Machine-learning estimates, not calculations

[estimated r²SCAN+rVV10] polar orthorhombic hafnia-type zirconia(110)/lanthanum(111) interface (remark: this method failed a lab check: a work of adhesion's change between two substrates): work of separation = 1.78 J/m²
[estimated r²SCAN+rVV10] P2_1/c barium orthotitanate (001) covered by Fm-3m lanthanum(100) (remark: this method failed a lab check: work of separation): work of separation = 1.09 J/m²
[estimated r²SCAN+rVV10] Pm-3m TiIr3(100) on C2/m Hf2Te(100): work of separation = 3.76 J/m²
[estimated r²SCAN+rVV10] P2_12_12_1 barium metasilicate (001) covered by P-31m lead metaantimonate (10-11): work of separation = 0.95 J/m²
[estimated r²SCAN+rVV10] F-43m SiGe(110) covered by P-6m2 tantalum nitride (10-11) (remark: this method failed a lab check: work of separation): work of separation = 3.43 J/m²
[estimated r²SCAN+rVV10] I-42d zinc tin phosphide (110) covered by Pa-3 magnesium ditelluride (110): work of separation = 0.85 J/m²
[estimated r²SCAN+rVV10] Immm V3B4(001) on C2/m Zn2V2O7(111) (remark: this method failed a lab check: work of separation): work of separation = 2.95 J/m²
[estimated r²SCAN+rVV10] B-terminated dimolybdenum boride (001)/scandium(0001) interface (remark: this method has passed no lab check, and failed one on pairs that react): work of separation = 4.2 J/m²
[estimated r²SCAN+rVV10] Im-3m vanadium(110) covered by Cmcm zirconium disilicide (021): work of separation = 4.32 J/m²
[estimated r²SCAN+rVV10] Pnma germanium selenide (100) covered by R-3m bismuth(0001) (remark: this method failed a lab check: work of separation): work of separation = 0.39 J/m²
[estimated r²SCAN+rVV10] Cmc2_1 ZrGeTe4(010) covered by I4/mmm Y2BiO2(001) (remark: this method failed a lab check: work of separation): work of separation = 1.94 J/m²
[estimated r²SCAN+rVV10] P4/mmm manganese aluminum (001) covered by I4/mcm ditantalum boride (211): work of separation = 4.5 J/m²
[estimated r²SCAN+rVV10] F-43m indium phosphide (110) covered by I4/mmm Ba2ZnN2(110): work of separation = 0.9 J/m²
[estimated r²SCAN+rVV10] P-1 Bi4O7(010) covered by Pm-3m TiRu(110) (remark: this method failed a lab check: work of separation): work of separation = 2.92 J/m²
[estimated r²SCAN+rVV10] Cmcm Zr3AlN(001) covered by Fm-3m ytterbium(100): work of separation = 1.93 J/m²
[estimated r²SCAN+rVV10] P2_1/c molybdenum dioxide (010) covered by P6_3/mmc beryllium(0001): work of separation = 2.75 J/m²